Machine-learning estimates, not calculations

With ML-predicted HSE06, we obtain for Be on C's site next to interstitial Cu in C (Fd-3m) a pairing energy (positive if bound) for (Be_C-Cu_i) (q = -1) formed from Be_C (q = -2) + Cu_i (q = +1) of 3.87 eV.

Calculations on a Si–Cd defect pair (Si_O–Cd_Ga) in monoclinic gallium sesquioxide with ML-predicted HSE06 yield a pairing energy (positive if bound) for Fermi level at the host's own trapped hole's level of 3 eV.

Calculations on a Hf–As defect pair (Hf_Ga–As_Ga) in GaAs (gallium monoarsenide) with surrogate HSE06 yield a pairing energy (positive if bound) for neutral defects of 0.23 eV.

Calculations on the complex formed by an interstitial vanadium atom and an interstitial O atom in Si (elemental silicon) with ML-estimated HSE06 yield a pairing energy (positive if bound) for EF at the CBM of 0.66 eV.

With ML-HSE06, we obtain for a Li–Al defect pair (Li_i–Al_Si) in zircon (ZrSiO4) a pairing energy (positive if bound) for neutral defects of 6.11 eV.

Calculations on a Ca–Be defect pair (Ca_La–Be_La) in rhombohedral perovskite lanthanum aluminium oxide with ML-HSE06 yield a pairing energy (positive if bound) for (Be_La-Ca_La) (q = +2) formed from Be_La (q = +2) + Ca_La (q = 0) of 0.61 eV.

Calculations on a vacancy–C defect pair (V_Zn–C_Zn) in ZnO (zinc monoxide) with surrogate HSE06 yield a pairing energy (positive if bound) for neutral defects of 5.43 eV.

With ML-estimated HSE06, we obtain for a Sn–Hf defect pair (Sn_Ga–Hf_Ga) in GaN (gallium mononitride) a pairing energy (positive if bound) for (Hf_Ga-Sn_Ga) (q = +2) formed from Hf_Ga (q = +1) + Sn_Ga (q = +1) of -0.45 eV.